formula  functional  remark  work of separation [J/m²]
I4/mmm Y2BiO2(001) on R-3m KLuS2(10-11), fit 2  ML-r²SCAN+rVV10  this method failed a lab check  0.9
P4/nmm LiOH(001) on I-42d AgAlSe2(101)  ML-r²SCAN+rVV10  this method failed a lab check  0.3
Im-3m V(110) on P42/mnm SnO2(100), fit 3  ML-r²SCAN+rVV10  this method failed a lab check  5.1
NbSe3(10-1) (P21/m) on an Y2GeO5(20-1) (C2/c) substrate  ML-r²SCAN+rVV10  this method failed a lab check  0.4
HfGe2(010) (Cmcm) on an InGaP2(100) (P-4m2) [zincblende (110)] substrate  ML-r²SCAN+rVV10  this method failed a lab check  1.8
ZrRh3(110) (Pm-3m) on a K2PtCl6(100) (Fm-3m) substrate  ML-r²SCAN+rVV10  this method failed a lab check  1.0
HoTl(110) (Pm-3m) on a BeSe(110) (F-43m) substrate  ML-r²SCAN+rVV10  this method failed a lab check  1.0
In(001) (I4/mmm) on an YSe(100) (Fm-3m) substrate  ML-r²SCAN+rVV10  this method failed a lab check  1.1